# A fitted model's guesses for materials that may not exist (not calculations)

According to ML-DFT (r2SCAN), a Fe₂As/diamond(001) stack has an interface energy of 4.39 J m-2. According to ML-DFT (r2SCAN), VSb2 on Cd2SeTe(001) has an interface energy of 0.64 J m-2.